Machine-learning estimates, not calculations

[ML-estimated HSE] alpha-quartz SiO2 (P3_221, No. 154), Cu_{Si}-Ge_{Si} (remark: shallow levels aren't counted): transition level above valence band (+1/0) = 0.26 eV